rubidium cerium cobalt sulfide RbCeCoS3 (space group No. 63) by ML-DFT-HSE06 → estimated electronic band gap 1.53 eV
Ca23LaGe4O32 (space group No. 38) by ML-DFT-HSE06 → estimated electronic band gap 0.09 eV
calcium tin bromide Ca2SnBr8 (space group No. 12) by ML-DFT-HSE06 → estimated electronic band gap 2.49 eV
Rb2Al3SeI8Br (space group No. 1) by ML-DFT-HSE06 → estimated electronic band gap 4.27 eV
Rb5Ba7In3O4 (space group C2/c) by ML-DFT-HSE06 → estimated electronic band gap 0.00 eV
strontium chromium hafnium oxide Sr3Cr2HfO9 (space group No. 5) by ML-DFT-HSE06 → estimated electronic band gap 2.30 eV
Sr2Tm2Ge5O15 (space group No. 92) by ML-DFT-HSE06 (remark: 4f levels left out) → estimated electronic band gap 5.33 eV
La3YSi4O14 (space group No. 1) by ML-DFT-HSE06 → estimated electronic band gap 6.69 eV
barium strontium magnesium antimonide BaSrMgSb2 (space group No. 36) by ML-DFT-HSE06 → estimated electronic band gap 1.07 eV
SrRh2O4 (space group I4mm) by ML-DD-r2SCANH with spin-orbit coupling → estimated electronic band gap 2.55 eV
Ta2InPI4Cl10 (space group Pmm2) by ML-DFT-HSE06 → estimated electronic band gap 1.92 eV
rubidium titanium tungsten oxide Rb2TiW3O12 (space group No. 1) by ML-DFT-HSE06 → estimated electronic band gap 3.94 eV
Ni3Mn2Cr(PO4)6 (space group No. 1) by ML-DFT-HSE06 → estimated electronic band gap 0.69 eV
cobalt zirconium sulfide CoZr3S6 (space group No. 11) by ML-DFT-HSE06 → estimated electronic band gap 0.04 eV
GdAsSe (space group No. 62) by ML-DFT-HSE06 → estimated electronic band gap 0.17 eV
intermetallic Li7Eu4Rh6 (space group No. 12) by ML-DFT-HSE06 → estimated electronic band gap 0.00 eV
barium gadolinium niobium oxide Ba4Gd2NbO3 (space group No. 36) by ML-DFT-HSE06 → estimated electronic band gap 0.00 eV
titanium indium copper antimonide Ti3InCu3Sb5 (space group No. 70) by ML-DFT-HSE06 → estimated electronic band gap 0.00 eV
CuNi(CrO4)2 (space group No. 14) by ML-DFT-HSE06 → estimated electronic band gap 2.86 eV
Ba3La3V3Cr2O19 (space group P2) by ML-DFT-HSE06 → estimated electronic band gap 2.16 eV
intermetallic CsCd13 (space group No. 226) by ML-DFT-HSE06 → estimated electronic band gap 0.00 eV
hafnium scandium tin oxide Hf2Sc10Sn3O25 (space group No. 1) by ML-DFT-HSE06 → estimated electronic band gap 5.58 eV
GaO(BrO3) (space group No. 62) by ML-GW (G0W0@r2SCAN) → estimated electronic band gap 6.04 eV
Na10Ti7MnCr10S36 (space group No. 2) by ML-G0W0 with spin-orbit coupling → estimated electronic band gap 1.35 eV
Ra16Sc8Ta7NbO48 (space group No. 225) by ML-PBE0 → estimated electronic band gap 5.31 eV
KHC4O4Br2 (space group No. 1) by ML-DFT-HSE06 → estimated electronic band gap 3.76 eV
C11H15N3O6S (space group No. 4) by ML-G0W0 with spin-orbit coupling → estimated electronic band gap 6.02 eV
Li4GeTeSe3 (space group Aea2) by ML-HSEsol → estimated electronic band gap 2.37 eV
Ra8CdAgO2F16 (space group C2) by ML-DFT-HSE06 → estimated electronic band gap 2.02 eV
intermetallic Ni2CoPt6 (space group No. 12) by ML-DFT-HSE06 → estimated electronic band gap 0.00 eV
C15H13MnNO5 (space group No. 5) by ML-DFT-HSE06 → estimated electronic band gap 3.29 eV
AgNaB2S4 (space group I-4) by ML-DFT-HSE06 → estimated electronic band gap 3.48 eV